# Values estimated by a neural network for possibly hypothetical materials

Calculations on Cd3Tl/amorphous Al2O3 with ML-r²SCAN (remark: a learned potential made the glass; this method failed a lab check) yield an effective work function of 3.8 eV.
Calculations on crystalline PdRe/amorphous HfO2, interfacial oxygen 4.5 nm⁻² with ML-r²SCAN (remark: a learned potential made the glass; this method failed a lab check) yield an effective work function of 5.2 eV.
With ML-r²SCAN, we obtain for W3Mo/amorphous ZrO2 (remark: a learned potential made the glass; this method failed a lab check) an effective work function of 4.0 eV.
With ML-r²SCAN, we obtain for crystalline RhW/amorphous HfO2, interfacial oxygen 4.5 nm⁻² (remark: a learned potential made the glass; this method failed a lab check) an effective work function of 4.8 eV.
Calculations on Cr3W on amorphous Al2O3 with ML-r²SCAN (remark: a learned potential made the glass; this method failed a lab check) yield an effective work function of 4.1 eV.
Calculations on Tl3Ru/amorphous HfO2 with ML-r²SCAN (remark: a learned potential made the glass; this method failed a lab check) yield an effective work function of 3.9 eV.
Calculations on largely disordered InAl/amorphous SiO2 with ML-r²SCAN (remark: a learned potential made the glass; this method failed a lab check) yield an effective work function of 3.9 eV.
With ML-r²SCAN, we obtain for ZrSi/amorphous HfO2 (remark: a learned potential made the glass; this method failed a lab check) an effective work function of 3.6 eV.
Calculations on Cr3Ru/amorphous SiO2 with ML-r²SCAN (remark: a learned potential made the glass; this method failed a lab check) yield an effective work function of 4.1 eV.
With ML-r²SCAN, we obtain for crystalline MoWC2/amorphous SiO2 (remark: a learned potential made the glass; this method failed a lab check) an effective work function of 4.2 eV.
Calculations on crystalline Pt/amorphous SiO2 with ML-r²SCAN (remark: a learned potential made the glass; this method failed a lab check) yield an effective work function of 5.4 eV.
Calculations on ZrTi/amorphous ZrO2 with ML-r²SCAN (remark: a learned potential made the glass; this method failed a lab check) yield an effective work function of 3.7 eV.
Calculations on RhW/amorphous ZrO2 with ML-r²SCAN (remark: a learned potential made the glass; this method failed a lab check) yield an effective work function of 4.3 eV.
Calculations on crystalline Ir3AlC4/amorphous HfSiO4, interfacial oxygen 4.5 nm⁻² with ML-r²SCAN (remark: a learned potential made the glass; this method failed a lab check) yield an effective work function of 4.7 eV.
With ML-r²SCAN, we obtain for crystalline Mo3V/amorphous HfO2 (remark: a learned potential made the glass; this method failed a lab check) an effective work function of 3.9 eV.
With ML-r²SCAN, we obtain for CdTi/amorphous Al2O3 (remark: a learned potential made the glass; this method failed a lab check) an effective work function of 3.7 eV.
Calculations on Nb3Ag/amorphous Al2O3 with ML-r²SCAN (remark: a learned potential made the glass; this method failed a lab check) yield an effective work function of 3.9 eV.
Calculations on HfZn/amorphous HfO2 with ML-r²SCAN (remark: a learned potential made the glass; this method failed a lab check) yield an effective work function of 3.6 eV.
Calculations on Cu3Au on amorphous ZrO2 with ML-r²SCAN (remark: a learned potential made the glass; this method failed a lab check) yield an effective work function of 4.3 eV.
Calculations on crystalline Ti3ZrN4/amorphous SiO2 with ML-r²SCAN (remark: a learned potential made the glass; this method failed a lab check) yield an effective work function of 3.4 eV.
Calculations on Tc3Mo/amorphous Al2O3, interfacial oxygen 2 nm⁻² with ML-r²SCAN (remark: a learned potential made the glass; this method failed a lab check) yield an effective work function of 4.4 eV.
Calculations on Lu/amorphous Al2O3, interfacial oxygen 7 nm⁻² with ML-r²SCAN (remark: a learned potential made the glass; this method failed a lab check) yield an effective work function of 3.2 eV.
Calculations on crystalline Cu/amorphous HfSiO4 with ML-r²SCAN (remark: a learned potential made the glass; this method failed a lab check) yield an effective work function of 4.5 eV.
Calculations on Ru3Zr/amorphous Al2O3 with ML-r²SCAN (remark: a learned potential made the glass; this method failed a lab check) yield an effective work function of 4.2 eV.
With ML-r²SCAN, we obtain for largely disordered PbBe/amorphous HfSiO4, interfacial oxygen 7 nm⁻² (remark: a learned potential made the glass; this method failed a lab check) an effective work function of 4.5 eV.
With ML-r²SCAN, we obtain for Ni3W/amorphous SiO2 (remark: a learned potential made the glass; this method failed a lab check) an effective work function of 4.3 eV.
Calculations on CuNi/amorphous ZrO2 with ML-r²SCAN (remark: a learned potential made the glass; this method failed a lab check) yield an effective work function of 4.2 eV.
Calculations on Pt3Sn/amorphous ZrO2 with ML-r²SCAN (remark: a learned potential made the glass; this method failed a lab check) yield an effective work function of 4.8 eV.
Calculations on BaCr on amorphous ZrO2 with 4.5 O/nm² between them with ML-r²SCAN (remark: a learned potential made the glass; this method failed a lab check) yield an effective work function of 3.5 eV.
Calculations on InZr/amorphous HfSiO4 with ML-r²SCAN (remark: a learned potential made the glass; this method failed a lab check) yield an effective work function of 4.1 eV.
Calculations on crystalline TaWN2/amorphous SiO2 with ML-r²SCAN (remark: a learned potential made the glass; this method failed a lab check) yield an effective work function of 4.8 eV.
Calculations on crystalline WN on amorphous HfSiO4 with ML-r²SCAN (remark: a learned potential made the glass; this method failed a lab check) yield an effective work function of 4.5 eV.